# Approximate values from a learned model

compound & symmetry & case & functional & formation enthalpy [eV] \\
\hline
B$_6$Sb & R-3m & neutral antimony vacancy defect ($\mathrm{Vac_{Sb}}$), Sb-rich & ML-r2SCAN & 4.96 \\
PdNiAl4 & P6/mmm & neutral Ni vacancy, Ni-rich & ML-r²SCAN+rVV10 & 2.05 \\
BBiO3 & R3c & neutral O vacancy, O-rich & ML-r2SCAN & 4.90 \\
MgS & P-6m2 & neutral Mg vacancy, Mg-rich & ML-r2SCAN & 5.57 \\
Au$_2$Pt$_2$Sc$_5$ & Cmce & neutral scandium vacancy defect ($\mathrm{Vac_{Sc}}$), Sc-rich & ML-r2SCAN & 2.07 \\
CuO$_5$Zn$_4$ & Cmc2$_1$ & neutral oxygen vacancy defect ($\mathrm{Vac_{O}}$), O-rich & ML-r2SCAN & 2.93 \\
copper ditelluride & C2/m & neutral copper vacancy defect ($\mathrm{Vac_{Cu}}$), Cu-rich & ML-r²SCAN+rVV10 & 0.34 \\
Pd3Au8Sn3 & Pnnm & neutral Au vacancy, Au-rich & ML-r2SCAN & 0.31 \\
F$_2$O$_2$SnZn & Pmmm & neutral zinc vacancy defect ($\mathrm{Vac_{Zn}}$), Zn-rich & ML-r2SCAN & 6.69 \\
CaCuIn$_2$ & Cmcm & neutral copper vacancy defect ($\mathrm{Vac_{Cu}}$), Cu-rich & ML-r2SCAN & 0.57 \\
N$_2$SiTi$_2$ & C2/m & neutral nitrogen vacancy defect ($\mathrm{Vac_{N}}$), N-rich & ML-r2SCAN & 2.66 \\
TiAg2 & I4/mmm & neutral Ag vacancy, Ag-rich & ML-r2SCAN & 1.17 \\
AsGe$_2$Mg$_2$P$_3$ & C2 & neutral germanium vacancy defect ($\mathrm{Vac_{Ge}}$), Ge-rich & ML-r²SCAN+rVV10 & 2.23 \\
Bi4Pd6Pt3O19 & I-42m & neutral O vacancy, O-rich & ML-r2SCAN & 1.81 \\
CdMn$_3$O$_{16}$Te$_4$ & P2 & neutral oxygen vacancy defect ($\mathrm{Vac_{O}}$), O-rich & ML-r2SCAN & 1.83 \\
Ba2MgAl7 & P-4m2 & neutral Ba vacancy, Ba-rich & ML-r2SCAN & 3.21 \\
Ba$_4$PtSe$_3$ & I4/mmm & neutral selenium vacancy defect ($\mathrm{Vac_{Se}}$), Se-rich & ML-r²SCAN+rVV10 & 4.85 \\
La2Pd4AuSi3 & P-4m2 & neutral La vacancy, La-rich & ML-r2SCAN & 4.40 \\
Ba$_6$NiSr$_8$ & R-3 & neutral nickel vacancy defect ($\mathrm{Vac_{Ni}}$), Ni-rich & ML-r2SCAN & 0.21 \\
Ti17Ru25Rh6Si16 & I-43m & neutral Ti vacancy, Ti-rich & ML-r2SCAN & 0.87 \\
Be8Te7Se & F-43m & neutral Se vacancy, Se-rich & ML-r²SCAN+rVV10 & 5.13 \\
La$_2$MnO$_6$Rh & P-3m1 & neutral manganese vacancy defect ($\mathrm{Vac_{Mn}}$), Mn-rich & ML-r2SCAN & 3.94 \\
SrCuBi & P63/mmc & neutral Cu vacancy, Cu-rich & ML-r2SCAN & -0.31 \\
Zn2ScO2(PO4) & C2/c & neutral Sc vacancy, Sc-rich & ML-r2SCAN & 14.35 \\